Properties predicted by machine learning for real and hypothetical materials (not calculations):

Calculations on RhIr$_2$Sn$_7$Ag$_4$Hf$_3$ in I4mm with ML-r2SCAN meta-GGA yield a cohesive energy (E$_{coh}$) of 4.57 eV/atom. With ML-r2SCAN meta-GGA, we obtain for AuNb$_2$Zr in P4/mmm a cohesive energy (E$_{coh}$) of 5.71 eV/atom. With ML-r2SCAN meta-GGA, we obtain for Sn$_5$P$_3$O$_{12}$N in P6$_3$/m a cohesive energy (E$_{coh}$) of 4.96 eV/atom. Calculations on TiDy$_2$C$_2$ in C2/m with ML-r2SCAN meta-GGA yield a cohesive energy (E$_{coh}$) of 6.31 eV/atom.